| Compound | Theory | Remark | Static dielectric constant |
|---|---|---|---|
| non-crystalline Si0.62P0.38O2.19 | ML-r²SCAN | a learned potential made the glass | 4.23 |
| non-crystalline In0.5Sn0.28Si0.15Zn0.07O1.68 | ML-r²SCAN | a learned potential made the glass | 13.7 |
| amorphous ZrO2-HfO2-SiO2 (25 mol% HfO2 and 12 mol% SiO2, balance ZrO2) | ML-r²SCAN | a learned potential made the glass | 19.7 |
| non-crystalline As0.44Se0.37Ga0.19 | ML-r²SCAN | a learned potential made the glass | 14.1 |
| non-crystalline niobium bismuth oxynitride (Bi/(Nb+Bi) = 0.12, N/(N+O) = 0.23) | ML-r²SCAN | a learned potential made the glass | 29.9 |
| non-crystalline Hf0.88W0.12O2.12 | ML-r²SCAN | a learned potential made the glass | 17.7 |
| non-crystalline Si0.58B0.26La0.16O1.79 | ML-r²SCAN | a learned potential made the glass | 6.43 |
| non-crystalline boron aluminum hafnium oxynitride (Al/(B+Al+Hf) = 0.32, Hf/(B+Al+Hf) = 0.29, N/(N+O) = 0.29) | ML-r²SCAN | a learned potential made the glass | 10.8 |
| non-crystalline Mg0.48Te0.26Se0.17S0.09 | ML-r²SCAN | a learned potential made the glass | 12.4 |
| amorphous Si55Ba24Ti21 oxide | ML-r²SCAN | a learned potential made the glass | 9.4 |
| non-crystalline Te0.54W0.46O2.46 | ML-r²SCAN | a learned potential made the glass | 21.1 |
| non-crystalline Si0.48Sr0.33W0.13B0.06O1.77 | ML-r²SCAN | a learned potential made the glass | 7.8 |
| amorphous Co55La40Hf5 oxide | ML-r²SCAN | a learned potential made the glass | 19.4 |
| amorphous Si47La47Fe6 oxide | ML-r²SCAN | a learned potential made the glass | 14.0 |
| amorphous Ti54Zr39Si7 oxide | ML-r²SCAN | a learned potential made the glass | 24.3 |
| non-crystalline Se0.42As0.4Si0.15Ge0.03 | ML-r²SCAN | a learned potential made the glass | 9.2 |